Machine-learning estimates, not calculations

With ML-predicted r2SCAN, we obtain for the +3 state of interstitial Ru atoms in HfO2 (Pca21) (polar orthorhombic) a kinetic barrier to long-range diffusion of 3.23 eV.
With ML-predicted HSE06, we obtain for a complex of the Cl_P substitutional defect and the Ca_Ga substitutional defect at nearest-neighbour separation in zinc-blende GaP a fixed-charge binding energy for Ca_Ga(-1) + Cl_P(0) → Ca_Ga–Cl_P(-1) of 0.64 eV.
With ML-predicted HSE06, we obtain for a complex of Li at an interstitial site and one N atom in place of a host O atom at nearest-neighbour separation in α-Al2O3 a binding energy (positive if they attract) (between neutral defects) of 5.9 eV.
Calculations on P on O's site next to Ta on Zr's site in monoclinic ZrO2 (P21/c) with estimated HSE06 (remark: shallow levels aren't counted) yield a position of the 0/-1 level above the VBM of 4.76 eV.